Machine-learning estimates, not calculations

estimated r2SCAN+rVV10 predicts that ZnWO4(010) with a TaAs(103) overlayer (remark: this method failed a lab check: work of separation) has a W_sep of 0.56 J/m2.